Surrogate-model predictions

Crystal; Case; Functional; Remark; (-1/-2) level relative to the valence band maximum [eV]
baddeleyite (ZrO2); complex formed by Zr-site Ag and Zr-site Be; ML-estimated DFT-HSE06; shallow levels aren't counted; 1.67